Estimates, from a fitted model

ML-estimated band gap [eV]:
SnRb2S2 = 2.49
TiY2O5 = 4.01
V2CaSeO8 = 2.65
PbSiS3 = 2.63
Ta2Li4BaH6O11 = 4.56
Cs2Ca(SO4)2·2H2O = 7.03
Sr2Fe2Cu2O7 = 1.36
GaH3Cl = 6.27